Within ML-r²SCAN+rVV10 with HSE06 band edges, ZnSe(110)/Ca₂PI(0001) is found to have a VBO (film − the substrate) of -0.6 eV. Within ML-r²SCAN+rVV10 with HSE06 band edges, YNiSb(100)/GaSe(0001) [P6₃/mmc], fit 2 is found to have a VBO (film − the substrate) of 1.5 eV. Within ML-r²SCAN+rVV10 with HSE06 band edges, Fm-3m NaBr(110) on F-43m GaAs(110) is found to have a VBO (film − the substrate) of -2.9 eV. Cmc21 BaMgF4(010) on P63/mmc AgAlO2(10-10) was studied in ML-r²SCAN+rVV10 with HSE06 band edges, where its VBO (film − the substrate) equals -4.1 eV. Within ML-r²SCAN+rVV10 with HSE06 band edges, K₂O(111)/Sr₃V₂S₈(0001) [R3̄m] is found to have a VBO (film − the substrate) of 0.4 eV. Within ML-r²SCAN+rVV10 with HSE06 band edges, Cmc21 Gd3GaO6(110) on C2/c Bi2Se3O10(100) (remark: 4f levels left out) is found to have a VBO (film − the substrate) of 1.0 eV. Within ML-r²SCAN+rVV10 with HSE06 band edges, BaF₂(111)/BeS(111)B is found to have a VBO (film − the substrate) of -3.9 eV. CuInS₂(101)/GeS₂(001) was studied in ML-r²SCAN+rVV10 with HSE06 band edges, where its VBO (film − the substrate) equals 1.8 eV. Within ML-r²SCAN+rVV10 with HSE06 band edges, Ba₂ZnBi₂(010)/CuGaTe₂(110) is found to have a VBO (film − the substrate) of 0.7 eV. Sb₂Te₃(0001)/LaYO₃(110) was studied in ML-r²SCAN+rVV10 with HSE06 band edges, where its VBO (film − the substrate) equals 1.4 eV. LaSF(001)/CuGaS₂(101) was studied in ML-r²SCAN+rVV10 with HSE06 band edges, where its VBO (film − the substrate) equals -1.4 eV. Within ML-r²SCAN+rVV10 with HSE06 band edges, Pa-3 PtAs2(100) on Fddd RuGa2(010) is found to have a VBO (film − the substrate) of -0.6 eV. Within ML-r²SCAN+rVV10 with HSE06 band edges, PbBi₂S₄(100)/Si₂N₂O(110) is found to have a VBO (film − the substrate) of 1.1 eV. Within ML-r²SCAN+rVV10 with HSE06 band edges, HfSiO₄(101)/ZrSe₃(001) is found to have a VBO (film − the substrate) of -0.9 eV. NaF(100)/rhombohedral MoS₂(0001) was studied in ML-r²SCAN+rVV10 with HSE06 band edges, where its VBO (film − the substrate) equals -2.9 eV. SrBi₂O₄(100)/AlAs(110) was studied in ML-r²SCAN+rVV10 with HSE06 band edges, where its VBO (film − the substrate) equals -1.8 eV. Within ML-r²SCAN+rVV10 with HSE06 band edges, SnF₃(100)/ZnSe(100) is found to have a VBO (film − the substrate) of -2.2 eV. K₂PtS₂(001)/Zn₂SnO₄(011) [spinel (111)] was studied in ML-r²SCAN+rVV10 with HSE06 band edges, where its VBO (film − the substrate) equals 1.7 eV. Within ML-r²SCAN+rVV10 with HSE06 band edges, zinc-blende BN(111)B/Ag₂BaGeS₄(001) is found to have a VBO (film − the substrate) of -0.8 eV. R-3m Ba3As2O8(0001) on P63/mmc InGaO3(0001) was studied in ML-r²SCAN+rVV10 with HSE06 band edges, where its VBO (film − the substrate) equals 2.3 eV. Sr₂Sn(001)/Lu₂O₃(100) was studied in ML-r²SCAN+rVV10 with HSE06 band edges, where its VBO (film − the substrate) equals 4.5 eV. YNiBi(100)/Cu₂ZnSnS₄(100) was studied in ML-r²SCAN+rVV10 with HSE06 band edges, where its VBO (film − the substrate) equals 0.9 eV. Within ML-r²SCAN+rVV10 with HSE06 band edges, Ba₄As₂O(001)/AgAlTe₂(110) is found to have a VBO (film − the substrate) of 0.5 eV. Cu₂CdSiTe₄(110)/CeO₂(111) was studied in ML-r²SCAN+rVV10 with HSE06 band edges, where its VBO (film − the substrate) equals 2.3 eV.